{"compound": "As4Ga2SnZn", "space_group": "I-42m, no. 121", "system": "300 K", "method": "ML-r²SCAN+rVV10", "median v_g (heat carriers) [km s⁻¹]": 2.44}
{"compound": "B2CrO6Sr", "space_group": "R-3, no. 148", "method": "ML-r2SCAN", "Curie-Weiss temperature θ_CW [K]": 159}
{"compound": "Cl4KLiZn", "space_group": "Cmcm, no. 63", "method": "ML-r²SCAN shifted to the HSE06 gap", "direct optical absorption onset E_onset at 1 μm⁻¹ [eV]": 6.05}
{"compound": "GaSc3Zn", "space_group": "Cmcm, no. 63", "method": "ML-r2SCAN", "ρλ product along the best axis [×10⁻¹⁶ Ω m²]": 18.3}